Machine-learning estimates, not calculations

According to ML-r2SCAN+rVV10, hexagonal beryllium(10-10) on top of cubic cobalt monosilicide (110) has a work of separation (WoS) of 2.93 J m⁻².
According to ML-r2SCAN+rVV10, MAX-phase V2GaC(0001) on top of tetragonal copper indium sulfide (110) (remark: this method failed a lab check: work of separation) has a work of separation (WoS) of 3.1 J m⁻².
According to ML-r2SCAN+rVV10, cubic lanthanum tristannide (100) on top of tetragonal HgCdTe2(001) [zincblende (100)] (remark: this method failed a lab check: work of separation) has a work of separation (WoS) of 1.28 J m⁻².
At the ML-r2SCAN+rVV10 level, tetragonal dicobalt boride (110) on top of vacancy-ordered double perovskite cesium zirconium chloride (111) (remark: this method failed a lab check: work of separation) shows a work of separation (WoS) of 0.78 J m⁻².
At the ML-r2SCAN+rVV10 level, cubic magnesium selenide (100) on top of tetragonal thorium oxytelluride (001) shows a work of separation (WoS) of 0.25 J m⁻².
At the ML-r2SCAN+rVV10 level, cubic cobalt disilicide (111) on top of hexagonal holmium(10-11) shows a work of separation (WoS) of 3.74 J m⁻².
At the ML-r2SCAN+rVV10 level, Pm-3m FeNi3(100) on P4/mbm RbAlF4(001) (remark: this method failed a lab check: work of separation) shows a work of separation (WoS) of 0.18 J m⁻².
At the ML-r2SCAN+rVV10 level, 1T'-MoTe2(001) on top of 4H silicon carbide (0001)A (remark: this method failed a lab check: work of separation) shows a work of separation (WoS) of 0.9 J m⁻².
According to ML-r2SCAN+rVV10, rock-salt neodymium nitride (100) on top of rock-salt sodium iodide (100) has a work of separation (WoS) of 0.36 J m⁻².
According to ML-r2SCAN+rVV10, fcc aluminum(100) on top of cubic iron(100) has a work of separation (WoS) of 4.95 J m⁻².
According to ML-r2SCAN+rVV10, hexagonal nickel nitride (10-11) on top of trigonal Co2AlSi2(01-11) has a work of separation (WoS) of 4.12 J m⁻².
At the ML-r2SCAN+rVV10 level, Pm-3m YAg(111) on I4/mmm MoSi2(110) shows a work of separation (WoS) of 2.48 J m⁻².
According to ML-r2SCAN+rVV10, cubic LaZn(110) on top of tetragonal Cr5B3(001) has a work of separation (WoS) of 3.29 J m⁻².
At the ML-r2SCAN+rVV10 level, Fd-3m TiW(110) [bcc (110)] on P42/mnm SnO2(110) (remark: this method failed a lab check: work of separation) shows a work of separation (WoS) of 3.09 J m⁻².
According to ML-r2SCAN+rVV10, Pm-3m NbIr3(100) on Fm-3m Al(100) has a work of separation (WoS) of 6.45 J m⁻².
At the ML-r2SCAN+rVV10 level, cubic Sc4C3(110) on top of hexagonal molybdenum ditelluride (0001) shows a work of separation (WoS) of 1.42 J m⁻².